Surrogate-model predictions for materials that may not exist (not simulated directly)

Calculations on F substituting for Se (F_Se) in orthorhombic SiSe2 [Ibam] (defect formation energy minimized over growth conditions) with ML-r2SCAN+rVV10 with HSE06 band edges (remark: further charges may be stable) yield an energy of defect formation with the Fermi level at the gap centre of 1.71 eV.
With ML-r2SCAN+rVV10 with HSE06 band edges, we obtain for a Ca antisite on the Hg site (Ca_Hg) in trigonal HgCaSe2 [P3m1] (defect formation energy minimized over growth conditions) (remark: further charges may be stable) an energy of defect formation with the Fermi level at the gap centre of 0.40 eV.
With ML-r2SCAN with HSE06 band edges, we obtain for Ge substituting for Ti (Ge_Ti) in monoclinic Ti4Lu6O17 [P2/c] (defect formation energy minimized over growth conditions) (remark: further charges may be stable) an energy of defect formation with the Fermi level at the gap centre of 0.31 eV.
Calculations on interstitial Al (Al_i) in cubic Sn2In2O7 [Fd-3m] with an ML model of the study of a defect (r2SCAN, against HSE06's band edges, with one trapped carrier's self-interaction removed) (remark: further charges may be stable) yield an E_f(defect) at EF = (EV + EC)/2 for the most favorable chemical potentials of -0.92 eV.
With ML-r2SCAN+rVV10 with HSE06 band edges, we obtain for N substituting for Se (N_Se) in monoclinic CdCu2GeTeSe3 [Cm] (defect formation energy minimized over growth conditions) (remark: further charges may be stable) an energy of defect formation with the Fermi level at the gap centre of 2.55 eV.
Calculations on a Tm antisite on the Cs site (Tm_Cs) in rhombohedral TmCsO2 [R-3m] (defect formation energy minimized over growth conditions) with ML-r2SCAN+rVV10 with HSE06 band edges (remark: further charges may be stable) yield an energy of defect formation with the Fermi level at the gap centre of 1.68 eV.
Calculations on Li on Zn's site in ZnTiO3 [R-3] with an ML model of the study of a defect (r2SCAN, against HSE06's band edges) (remark: further charges may be stable) yield an E_f(defect) at EF = (EV + EC)/2 for the most favorable chemical potentials of 0.20 eV.
With ML-r2SCAN with HSE06 band edges, we obtain for N substituting for S (N_S) in monoclinic Zr2PdS4 [Cm] (defect formation energy minimized over growth conditions) (remark: further charges may be stable) an energy of defect formation with the Fermi level at the gap centre of 1.61 eV.
With ML-r2SCAN with HSE06 band edges, we obtain for interstitial Ni (Ni_i) in orthorhombic CdK2O2 [Pbcn] (defect formation energy minimized over growth conditions) (remark: further charges may be stable) an energy of defect formation with the Fermi level at the gap centre of 1.46 eV.
Calculations on interstitial H (H_i) in orthorhombic NbTaLi2O4 [Amm2] with an ML model of the study of a defect (r2SCAN+rVV10, against HSE06's band edges) (remark: further charges may be stable) yield an E_f(defect) at EF = (EV + EC)/2 for the most favorable chemical potentials of 2.76 eV.
Calculations on a Ca vacancy (V_Ca) in hexagonal Cu2Ca2S3 [P6_3/mmc] (defect formation energy minimized over growth conditions) with ML-r2SCAN+rVV10 with HSE06 band edges (remark: further charges may be stable) yield an energy of defect formation with the Fermi level at the gap centre of -0.48 eV.
Calculations on F substituting for S (F_S) in monoclinic Np2LiK3S6 [C2/m] (defect formation energy minimized over growth conditions) with ML-r2SCAN with HSE06 band edges (remark: further charges may be stable) yield an energy of defect formation with the Fermi level at the gap centre of 0.51 eV.
Calculations on a Zn antisite on the S site (Zn_S) in triclinic Be11Zn3S13 [P1] (defect formation energy minimized over growth conditions) with ML-r2SCAN+rVV10 with HSE06 band edges (remark: further charges may be stable) yield an energy of defect formation with the Fermi level at the gap centre of 3.34 eV.
With an ML model of the study of a defect (r2SCAN+rVV10, against HSE06's band edges, with one trapped carrier's self-interaction removed), we obtain for Li on Mg's site in Mg2CdTe3 [Cmc21] (remark: further charges may be stable) an E_f(defect) at EF = (EV + EC)/2 for the most favorable chemical potentials of 0.15 eV.
With ML-r2SCAN with HSE06 band edges, we obtain for an O vacancy (V_O) in cubic MoAl6Cu4O16 [I-43m] (defect formation energy minimized over growth conditions) (remark: further charges may be stable) an energy of defect formation with the Fermi level at the gap centre of 2.23 eV.
Calculations on interstitial H in Ca3Mg2As2S2 [P21/m] with an ML model of the study of a defect (r2SCAN+rVV10, against HSE06's band edges) (remark: further charges may be stable) yield an E_f(defect) at EF = (EV + EC)/2 for the most favorable chemical potentials of 1.34 eV.
Calculations on Ti substituting for Ta (Ti_Ta) in rhombohedral Nb3TaLi4O12 [R3] with an ML model of the study of a defect (r2SCAN, against HSE06's band edges, with one trapped carrier's self-interaction removed) (remark: further charges may be stable) yield an E_f(defect) at EF = (EV + EC)/2 for the most favorable chemical potentials of 0.42 eV.
With ML-r2SCAN+rVV10 with HSE06 band edges, we obtain for Sb vacancy in BeSi2Sb2 [I41/amd] (in the growth that favours it most) (remark: further charges may be stable) an energy of defect formation with the Fermi level at the gap centre of 2.81 eV.
With ML-r2SCAN+rVV10 with HSE06 band edges, we obtain for Tm substituting for Hg (Tm_Hg) in trigonal HgS [P3_221] (defect formation energy minimized over growth conditions) (remark: further charges may be stable) an energy of defect formation with the Fermi level at the gap centre of 1.05 eV.
With ML-r2SCAN+rVV10 with HSE06 band edges, we obtain for an O vacancy (V_O) in orthorhombic K2SiO3 [Cmce] (defect formation energy minimized over growth conditions) (remark: further charges may be stable) an energy of defect formation with the Fermi level at the gap centre of 0.82 eV.
With an ML model of the study of a defect (r2SCAN+rVV10, against HSE06's band edges), we obtain for W substituting for Nb (W_Nb) in orthorhombic Nb2Tl5Se4Br9 [Immm] (remark: further charges may be stable) an E_f(defect) at EF = (EV + EC)/2 for the most favorable chemical potentials of 0.94 eV.
Calculations on O substituting for P (O_P) in cubic InP [F-43m] with an ML model of the study of a defect (r2SCAN+rVV10, against HSE06's band edges) (remark: further charges may be stable) yield an E_f(defect) at EF = (EV + EC)/2 for the most favorable chemical potentials of 1.56 eV.
With ML-r2SCAN with HSE06 band edges, we obtain for a Ca antisite on the Si site (Ca_Si) in orthorhombic Ca2SiO4 [Pbam] (defect formation energy minimized over growth conditions) (remark: further charges may be stable) an energy of defect formation with the Fermi level at the gap centre of 0.13 eV.
Calculations on an In vacancy (V_In) in cubic ordered In0.25Al0.75As [P-43m] (defect formation energy minimized over growth conditions) with ML-r2SCAN+rVV10 with HSE06 band edges (remark: further charges may be stable) yield an energy of defect formation with the Fermi level at the gap centre of 2.84 eV.
With an ML model of the study of a defect (r2SCAN, against HSE06's band edges, with one trapped carrier's self-interaction removed), we obtain for F substituting for O (F_O) in hexagonal CaSO3 [P6_3] (remark: further charges may be stable) an E_f(defect) at EF = (EV + EC)/2 for the most favorable chemical potentials of 1.74 eV.
Calculations on N substituting for S (N_S) in orthorhombic Ga4LaNaS8 [Fddd] (defect formation energy minimized over growth conditions) with ML-r2SCAN with HSE06 band edges (remark: further charges may be stable) yield an energy of defect formation with the Fermi level at the gap centre of 2.06 eV.
With ML-r2SCAN+rVV10 with HSE06 band edges, we obtain for C on P's site in Sr2GaSiP [P21/m] (in the growth that favours it most) (remark: further charges may be stable) an energy of defect formation with the Fermi level at the gap centre of 1.97 eV.
With ML-r2SCAN+rVV10 with HSE06 band edges, we obtain for interstitial Cd in MgCd2O3 [Imm2] (in the growth that favours it most) (remark: further charges may be stable) an energy of defect formation with the Fermi level at the gap centre of 0.52 eV.
Calculations on Rh substituting for Ga (Rh_Ga) in hexagonal GaP [P6_3mc] with an ML model of the study of a defect (r2SCAN, against HSE06's band edges) (remark: further charges may be stable) yield an E_f(defect) at EF = (EV + EC)/2 for the most favorable chemical potentials of 2.24 eV.
Calculations on interstitial Ni (Ni_i) in hexagonal SiC [P6_3mc] with an ML model of the study of a defect (r2SCAN, against HSE06's band edges) (remark: further charges may be stable) yield an E_f(defect) at EF = (EV + EC)/2 for the most favorable chemical potentials of 5.17 eV.
With an ML model of the study of a defect (r2SCAN, against HSE06's band edges), we obtain for a S vacancy (V_S) in monoclinic PbSi2S6 [C2/c] (remark: further charges may be stable) an E_f(defect) at EF = (EV + EC)/2 for the most favorable chemical potentials of 0.95 eV.
Calculations on Cl on O's site in KBa2VO5 [I4/mcm] (in the growth that favours it most) with ML-r2SCAN with HSE06 band edges (remark: further charges may be stable) yield an energy of defect formation with the Fermi level at the gap centre of 0.81 eV.